Surrogate-model predictions

Q: What does ML-estimated HSE06 give for substitutional Ti on the In sublattice beside Ca at an In site in bixbyite In2O3?
A: The binding energy (positive if they attract) (Ca_In(0) + Ti_In(+1) → Ca_In–Ti_In(+1)) is 0.33 eV.

Q: What does surrogate r2SCAN give for Ge migration by the interstitial mechanism in ZrSiO4 [I41/amd] (zircon-type, charge +4)?
A: The kinetic barrier to long-range diffusion is 1.01 eV.

Task: estimate the ML-predicted HSE06 result for a complex of C on the Si site and a Cu atom at an interstitial site in 4H-SiC [P63mc] (remark: shallow levels aren't counted).
Answer: transition level above valence band (+1/0) 1.96 eV

Task: estimate the surrogate HSE06 result for Mg on Zr's site next to Si on Hf's site in Hf0.5Zr0.5O2 in hafnia's polar orthorhombic form, with Hf and Zr in alternate (001) planes (remark: shallow levels aren't counted).
Answer: location of ε(-2/-3) above the valence band edge 5.27 eV

Task: estimate the estimated HSE06 result for a complex of an interstitial Cu atom and the Cd_Hf substitutional defect at nearest-neighbour separation in monoclinic HfO2 (remark: shallow levels aren't counted).
Answer: energy of the +2/+1 transition above the valence band top 0.29 eV

Q: What does ML-predicted HSE06 give for the nearest-neighbour pair of Ca occupying one Si site and one Na atom in an interstitial position in α-quartz SiO2?
A: The binding energy (positive if they attract) (between neutral defects) is 6.92 eV.

Q: What does surrogate HSE06 give for a nearest-neighbor pair of interstitial Mn and S replacing an As atom in zinc-blende GaAs?
A: The binding energy (Fermi level at the valence band's top) is -0.62 eV.

Q: What does estimated HSE06 give for Ca on Al's site next to interstitial K in α-Al2O3 [R-3c]?
A: The binding energy, neutral complex from neutral partners is 7.71 eV.

Task: estimate the ML-predicted HSE06 result for the P-on-F substitution adjacent to C at an interstitial site in CaF2 [Fm-3m] (remark: shallow levels aren't counted).
Answer: transition level below conduction band (+6/+4) 7.56 eV

Q: What does estimated HSE06 give for K on Zn's site next to Mg on Zn's site in wurtzite ZnO [P63mc]?
A: The binding energy of the neutral pair is 0.18 eV.

Q: What does estimated HSE06 give for a complex of arsenic in place of one germanium atom and a hydrogen atom at an interstitial site in zinc-blende SiGe (an ordered alloy)?
A: The defect-pair binding energy for As_Ge(+1) + H_i(+1) → As_Ge–H_i(+2) is -0.34 eV.

Task: estimate the surrogate HSE06 result for As on Ga's site next to C on Ga's site in wurtzite GaN [P63mc] (remark: shallow levels aren't counted).
Answer: distance of the +3/+1 level below the conduction band 1.41 eV

Q: What does ML-estimated HSE06 give for the Sn-on-Zr substitution with substitutional Nb on the Zr site as its nearest neighbour in monoclinic ZrO2 [P21/c] (remark: shallow levels aren't counted)?
A: The charge transition level (+1/0) below the conduction band minimum is 1.35 eV.

Task: estimate the ML-r2SCAN result for the interstitial N atom in charge state 0 in CdTe (zinc-blende).
Answer: activation energy for migration 0.78 eV

Q: What does estimated HSE06 give for O at a Be site paired with a Na_i interstitial in wurtzite BeO [P63mc] (remark: shallow levels aren't counted)?
A: The transition level for +1/0 relative to the VBM is 4.46 eV.

Q: What does ML-HSE06 give for Ga at a site normally held by Y immediately neighbouring the F-on-O substitution in cubic Y2O3 [Ia-3] (remark: shallow levels aren't counted)?
A: The ε(-1/-2) above the valence band maximum is 5.62 eV.

Task: estimate the estimated HSE result for the complex formed by a vanadium interstitial and a substitutional Bi impurity in Si.
Answer: E_b for Fermi level in the middle of the gap (positive means attraction) -0.15 eV

Task: estimate the ML-estimated HSE06 result for the V_Zn-C_i pair in zinc-blende ZnTe.
Answer: complex binding energy, v_Zn(-2) + C_i(0) → v_Zn–C_i(-2) 0.58 eV

Task: estimate the estimated HSE06 result for Re on Al's site next to Si on Al's site in wurtzite AlN.
Answer: equilibrium binding energy at the conduction band's bottom 0.95 eV

Task: estimate the estimated HSE06 result for zirconium in place of one boron atom beside tungsten replacing a boron atom in c-BN.
Answer: complex binding energy, W_B(0) + Zr_B(0) → W_B–Zr_B(0) 1.94 eV

Q: What does ML-estimated HSE06 give for the nearest-neighbour pair of Zn at a site normally held by Ge and the C_i defect in diamond-cubic Ge [Fd-3m]?
A: The binding energy for all-neutral constituents is 1.55 eV.

Task: estimate the estimated r2SCAN result for the W interstitial with charge +2 in rutile GeO2.
Answer: migration barrier 2.12 eV

Q: What does ML-estimated HSE06 give for Nb on Mo's site next to Ti on Mo's site in 2H-MoS2 [P63/mmc] (remark: shallow levels aren't counted)?
A: The ε(-2/-3) − E_V is 1.14 eV.

Q: What does ML-predicted r2SCAN give for Ga_N with a neighbouring V_N in ZrN (rock-salt)?
A: The kinetic barrier to long-range diffusion is 3.9 eV.

Q: What does estimated r2SCAN give for the K_Co–V_Co complex in CoSi2 (fluorite-type)?
A: The migration enthalpy is 2.91 eV.

Q: What does ML-predicted HSE06 give for C on Mg's site next to interstitial Cl in rock-salt MgO?
A: The complex binding energy for total charge +3 is 0.57 eV.

Task: estimate the ML-HSE06 result for a nearest-neighbor pair of a Fe_i interstitial and gallium replacing an indium atom in cubic InP [F-43m] (remark: shallow levels aren't counted).
Answer: thermodynamic +2/+1 level above the valence band 0.24 eV

Q: What does surrogate HSE06 give for the nearest-neighbour configuration of the P-on-Si substitution and Fe substituting for Si in β-Si3N4?
A: The association energy for Fe_Si(-2) + P_Si(+1) → Fe_Si–P_Si(-1) is 1.67 eV.